Compound  Symmetry  Case  Method  Remark  Result
Nb2V3Ni  No. 194  -  ML-r2SCAN meta-GGA  -  minimum unscreened plasma frequency 2.9 eV
Ta3Ag9Se8S4  No. 146  -  ML-r2SCAN shifted to the HSE06 gap  -  long-wavelength refractive index 2.4
Ta2NiSn  No. 28  -  ML-r2SCAN meta-GGA  -  energy by which FM order is favored over the best competing order 0 meV per magnetic atom
K2Na2CSO4  P-1  -  ML-r2SCAN shifted to the HSE06 gap  -  estimated absorption threshold measured from the band-gap energy 0.49 eV
EuIn  No. 12  -  ML-r2SCAN meta-GGA  -  lightness in the CIE L*a*b* color space 78
cubic GaN(110) with a monoclinic NbTe2(10-1) overlayer  -  -  ML-r2SCAN+rVV10  -  minimum interfacial distance 2.4 angstrom
MgRu2Ir3  No. 190  -  ML-r2SCAN meta-GGA  -  spin polarization ratio at the Fermi level -2 %
LiCdZr2F11  No. 87  -  ML-r2SCAN meta-GGA  -  estimated change in band gap per unit volumetric strain -2.1 eV
UNbIr2W28  No. 6  -  ML-r2SCAN meta-GGA  -  volume-normalized absorption cross section of a small nanosphere in water (400–700 nm) 10 μm²/μm³
Y5SnRh6  No. 6  -  ML-r2SCAN meta-GGA  -  universal anisotropic index 0.4
Ti3Mo  No. 156  -  ML-r2SCAN meta-GGA  -  C11 191 GPa
Co31Pt9Cu6Ge2  No. 156  -  ML-r2SCAN meta-GGA  -  reflectance trough wavelength 497 nm
K2WS4  No. 62  -  ML-r2SCAN+rVV10  -  universal anisotropic index 0.4
La3Bi2  No. 83  -  ML-r2SCAN+rVV10  -  E_coh 4.6 eV/atom
V5Ga2Ni6Bi5  No. 47  -  ML-r2SCAN meta-GGA  -  Debye temperature θD from the average phonon frequency 324 K
Y3Rh2B9  No. 71  -  ML-r2SCAN meta-GGA  -  D(EF) 0.21 per eV per atom
Sc2BeS4  No. 62  -  ML-r2SCAN + SOC  -  valence-band spin-splitting constant 0.000 eV Å
SrIn2O4  P63  -  ML-r2SCANh, of the electrons alone, at long wavelengths  -  refractive index n 1.9
Ca3SiAs4  No. 62  Ca antisite on the Si site, at the defect's most favorable μ limit  ML-r2SCAN with HSE06 band edges  further charges may be stable  ΔEf(q = 0) with the Fermi energy at the VBM 2.4 eV
Al7Si3Ni3W5  No. 155  -  ML-r2SCAN meta-GGA  -  reflectivity at 650 nm 50 %
BSBr  No. 19  -  ML-r2SCAN + SOC  -  spin-orbit-induced spin splitting in the conduction band 0 meV
DyCo12B6  No. 9  -  ML-r2SCAN meta-GGA  -  Poisson's coefficient ν 0.28
Co2MnO3  No. 9  temperature: 300 K  ML-r2SCAN+U  -  heat-capacity-weighted phonon–phonon linewidth in per cent of frequency 1.4
TbRhSc  No. 189  -  ML-r2SCAN meta-GGA  -  ε2 at 1.25 eV excluding the intraband (Drude) term 26